These calculated values have been blurred a little, so none is exact

m-hafnium oxide, interstitial N atom complexed with an interstitial N atom (N_i–N_i)
functional: approximate DFT-HSE06
remark: N_i–N_i(-6) can rearrange into a lower defect; N_i–N_i(-6) is lower with its parts further apart; the host may rearrange around N_i–N_i(-6); N_i–N_i(-6) may not be converged; N_i(-3) can rearrange into a lower defect; the host may rearrange around N_i(-3); N_i can rearrange into a lower defect
binding energy (positive if they attract) (N_i(-3) + N_i(-3) → N_i–N_i(-6)): -1.6 eV

gallium nitride, Ge at the Ga position complexed with S at the N position (Ge_Ga–S_N)
functional: approximate DFT-HSE06
binding energy (positive if they attract) (Ge_Ga(+1) + S_N(+1) → Ge_Ga–S_N(+2)): -0.84 eV